Estimated by a model fitted to DFT

estimated r2SCAN meta-GGA gives Nb migration by the vacancy mechanism in TaC in Fm-3m (rock-salt, on Ta's site, paired with a vacancy of Ta) a migration barrier of 4.94 eV. ML-HSE06 hybrid DFT predicts that an As–Cl defect pair (As_Ga–Cl_O) in β-gallium sesquioxide (remark: shallow levels aren't counted) has a transition level below conduction band (+3/+1) of 1.91 eV. ML-predicted HSE06 hybrid DFT gives Mn on Ga's site next to interstitial O in wurtzite GaN in P63mc (remark: shallow levels aren't counted) a transition level above valence band (0/-1) of 2.09 eV. estimated HSE06 hybrid DFT predicts that a Pt–Sn defect pair (Pt_C–Sn_C) in cubic diamond (carbon) has a binding energy (positive if they attract) (between neutral defects) of 0.83 eV. ML-predicted r2SCAN meta-GGA predicts that interstitial Co diffusion in ordered zinc blende Si0.5Ge0.5 in F-43m (-1 charge state) has a migration barrier of 0.58 eV. estimated HSE06 hybrid DFT gives a Si–Ti defect pair (Si_B–Ti_B) in cubic boron monoarsenide in F-43m (remark: shallow levels aren't counted) a transition level below conduction band (+1/0) of 0.08 eV. ML-predicted HSE06 hybrid DFT predicts that O on As's site next to W on Ga's site in zinc-blende GaAs in F-43m (remark: shallow levels aren't counted) has a transition level below conduction band (+1/0) of 0.61 eV. ML-r2SCAN meta-GGA predicts that interstitial Sn diffusion in orthorhombic yttrium(III) fluoride in Pnma (+2 charge state) has a migration barrier of 1.45 eV. estimated HSE06 hybrid DFT predicts that a C–Sr defect pair (C_O–Sr_Al) in α-aluminum(III) oxide in R-3c (remark: shallow levels aren't counted) has a transition level above valence band (-1/-2) of 4.96 eV. surrogate HSE06 hybrid DFT predicts that a Zn–H defect pair (Zn_Hf–H_i) in hafnon (hafnium(IV) silicate) has a binding energy (positive if they attract) (between neutral defects) of 6.34 eV. ML-estimated HSE06 hybrid DFT gives C on B's site next to Cd on B's site in h-BN in P63/mmc a binding energy (positive if they attract) (C_B(-1) + Cd_B(-1) → C_B–Cd_B(-2)) of 0.48 eV. surrogate HSE06 hybrid DFT gives Br on As's site next to interstitial Na in zinc-blende AlAs in F-43m (remark: shallow levels aren't counted) a transition level above valence band (+1/-1) of 2.02 eV. ML-estimated HSE06 hybrid DFT predicts that an As–Te defect pair (As_Si–Te_O) in alpha-quartz silicon(IV) oxide in P3_221 has a binding energy (positive if they attract) (Fermi level at the valence band's top) of -0.79 eV. ML-estimated HSE06 hybrid DFT gives a P–Zr defect pair (P_Si–Zr_Si) in beta-trisilicon tetranitride a binding energy (positive if they attract) (Fermi level at mid-gap) of 0.28 eV. surrogate HSE06 hybrid DFT gives F on Si's site next to a vacancy of Si in 3C-SiC in F-43m a binding energy (positive if they attract) (F_Si(+1) + v_Si(0) → F_Si–v_Si(+1)) of 1.73 eV. estimated HSE06 hybrid DFT predicts that a Re–N defect pair (Re_Si–N_i) in sinoite (disilicon dinitride oxide) (remark: shallow levels aren't counted) has a transition level above valence band (-1/-2) of 4.76 eV.